Estimated by a model fitted to DFT

4H-SiC [P63mc], Sc on C's site next to interstitial Be by estimated hybrid DFT (HSE06) (remark: shallow levels aren't counted) -> charge-state transition level (+3/+2) referenced to the VBM 0.15 eV